According to ML-DFT-r2SCAN, a-Al2O3 with a crystalline HfTiN2 overlayer, with 2 O/nm² at the interface (remark: a learned potential made the glass) has an unrelaxed work of separation of 3.4 J/m2.
At the ML-DFT-r2SCAN level, a-ZrO2 with a Zr3Au overlayer (remark: a learned potential made the glass) shows an unrelaxed work of separation of 3.8 J/m2.
According to ML-DFT-r2SCAN, a-Al2O3 with an Ir3V overlayer (remark: a learned potential made the glass) has an unrelaxed work of separation of 1.8 J/m2.
At the ML-DFT-r2SCAN level, a-SiO2 with an In3V overlayer (remark: a learned potential made the glass) shows an unrelaxed work of separation of 0.1 J/m2.
According to ML-DFT-r2SCAN, a-ZrO2 with a crystalline Ta3IrC4 overlayer, with 7 O/nm² at the interface (remark: a learned potential made the glass) has an unrelaxed work of separation of 2.8 J/m2.
At the ML-DFT-r2SCAN level, a-Al2O3 with a MoZn overlayer (remark: a learned potential made the glass) shows an unrelaxed work of separation of 1.0 J/m2.
At the ML-DFT-r2SCAN level, a-ZrO2 with a crystalline Hf3TaN4 overlayer (remark: a learned potential made the glass) shows an unrelaxed work of separation of 1.6 J/m2.
According to ML-DFT-r2SCAN, a-ZrO2 with a crystalline Ni3Rh overlayer, with 7 O/nm² at the interface (remark: a learned potential made the glass) has an unrelaxed work of separation of 2.2 J/m2.
According to ML-DFT-r2SCAN, a-Al2O3 with a Nb3Ir overlayer (remark: a learned potential made the glass) has an unrelaxed work of separation of 2.7 J/m2.
At the ML-DFT-r2SCAN level, Y3Zr on amorphous HfO2 (remark: a learned potential made the glass) shows an unrelaxed work of separation of 3.9 J/m2.
At the ML-DFT-r2SCAN level, a-Al2O3 with a PbSb overlayer (remark: a learned potential made the glass) shows an unrelaxed work of separation of 0.2 J/m2.
According to ML-DFT-r2SCAN, a-SiO2 with a Pb3Cr overlayer (remark: a learned potential made the glass) has an unrelaxed work of separation of 0.0 J/m2.
According to ML-DFT-r2SCAN, crystalline Mo3Ru on amorphous HfSiO4 with 2 O/nm² between them (remark: a learned potential made the glass) has an unrelaxed work of separation of 1.7 J/m2.
According to ML-DFT-r2SCAN, a-HfO2 with a crystalline Ru3Zr overlayer, with 4.5 O/nm² at the interface (remark: a learned potential made the glass) has an unrelaxed work of separation of 3.6 J/m2.
At the ML-DFT-r2SCAN level, largely disordered AlMg on amorphous HfO2 (remark: a learned potential made the glass) shows an unrelaxed work of separation of 2.2 J/m2.
According to ML-DFT-r2SCAN, a-HfO2 with a Ga3Bi overlayer (remark: a learned potential made the glass) has an unrelaxed work of separation of 0.5 J/m2.